Estimates, from a fitted model

# ML-estimated static dielectric constant; ML-estimated Debye temperature [K]; ML-estimated bulk modulus [GPa]; ML-estimated band-gap energy [eV]; ML-estimated thermal conductivity κ [W/(m K)]
europium chromium indium oxide EuCrIn2O6 is 18.2, 431, 174, 2.14, 4.21
ErTeTaO6 is 22.8, 342, 107, 3.77, 1.50
hafnium gallium nitride Hf3Ga3N7 is 21.8, 468, 198, 2.73, 8.4
niobium manganese aluminum oxide NbMnAlO6 is 20.9, 667, 194, 2.34, 3.79
K2BaP4O12 (I-4) is 6.3, 353, 34.2, 7.45, 1.33
magnesium tantalum oxide Mg2Ta2O7 is 24.4, 477, 153, 4.36, 2.27
Mg3Na2O11SiV2 is 8.0, 589, 90, 3.62, 2.92
strontium europium neodymium oxide Sr4Eu3NdO10 is 18.1, 360, 103, 3.44, 2.14
TePbSiO6 is 19.9, 393, 117, 3.97, 3.60
barium zinc tin fluoride Ba4Zn6SnF22 is 11.4, 312, 63, 6.65, 1.19
Cu1.78S0.85Se0.15 is 13.6, 255, 85, 1.88, 0.91
Sr2NdNbO6 is 30.7, 418, 131, 3.88, 1.82
Ca3.5Sr0.5ErB3O10 is 10.6, 491, 105, 6.25, 2.14
zinc tantalum oxide Zn4Ta2O9 is 14.3, 390, 152, 4.26, 3.33
ZrAs2P2O12 is 8.4, 440, 50, 5.29, 3.70
PbSn0.3Ti0.7O3 is 408, 304, 88, 3.61, 1.54
Eu2Sr3As6H6O18 is 9.2, 323, 56, 2.87, 2.09
titanium silver bromide Ti2Ag3Br11 is 10.3, 129, 16.6, 1.87, 0.424
La3.85CdB0.15O7 is 23.1, 346, 117, 4.30, 1.81
TiHoSbO6 is 18.9, 491, 160, 3.35, 4.01
Ga4SrSb2O12 is 12.9, 448, 153, 4.15, 3.07
C0.9B0.1 is 6.4, 1577, 320, 3.69, 243
MgLa2Se6Ge (P2_1/c, No. 14) is 17.2, 241, 57, 1.59, 0.83
gadolinium titanium tantalum selenide GdTiTaSe6 is 34.0, 207, 46.1, 0.36, 1.34